# Predictions of a model fitted to DFT for real and hypothetical materials (not calculations)

compound & space group & method & reflectance (λ = 450 nm) [%] \\
\hline
Sr2Pd4Bi3Sb & P-4m2 & ML-r2SCAN+rVV10 & 30 \\
rhombohedral Ac$_8$CSe$_3$Te$_3$ & R$\bar{3}$m, #166 & ML-r2SCAN & 21 \\
BaSc3Ir & Pm-3m & ML-r2SCAN & 47 \\
ZrPt3 & P63/mmc & ML-r2SCAN & 58 \\
orthorhombic Au$_3$In$_7$Sm & Pmma, #51 & ML-r2SCAN & 69 \\
Pt5AuAs & P4/mmm & ML-r2SCAN & 58 \\
Sc3Cd9Ru2W2 & P-3 & ML-r2SCAN & 54 \\
tetragonal Pt$_7$Rh$_8$SnTe$_3$ & I4/mmm, #139 & ML-r2SCAN & 63 \\
cubic Ag$_4$Ga$_4$HfSc$_7$ & P$\bar{4}$3m, #215 & ML-r2SCAN & 45 \\
trigonal Cu$_3$Ir$_4$Pd$_8$Rh$_4$Sr$_3$ & P$\bar{3}$1m, #162 & ML-r2SCAN & 61 \\
tetragonal P$_2$Sb$_2$Y & I4/mmm, #139 & ML-r2SCAN & 51 \\
trigonal Ga$_{15}$Ni$_2$RhY$_7$ & P3m1, #156 & ML-r2SCAN & 54 \\
tetragonal CaPt$_2$ScZn & I$\bar{4}$m2, #119 & ML-r2SCAN & 42 \\
Sr2PdAl7 & P-4m2 & ML-r2SCAN & 60 \\
Sr4ZrTa3P4N4 & R3 & ML-r2SCAN & 34 \\
tetragonal AsCa$_5$Si$_2$ & I4/mcm, #140 & ML-r2SCAN & 44 \\